Estimates, from a fitted model

ML-estimated volume per atom V₀ [Å³]:
Mn5CeGe3 is 15.9
Fe8Ag is 12.8
RhDyO3 is 11.4
Bi0.1F5Ta1.9 is 13.6
HoTlNi is 20
LiGdW2O8 is 12.3
AgErGe2 is 19.5
Bi2FLuO4 is 14.9
Li5BaRbH4S7 is 19.2
R-3c PdCa4S6 is 22
Mo4O14SYb2 is 15.5
H5PbC2SeN6Cl is 12.6
Ia-3 SiS3O8 is 14.7
LuZrAu is 22
CrRb2H8Se4Cl5 is 21
NbEuLiKO5 is 13.5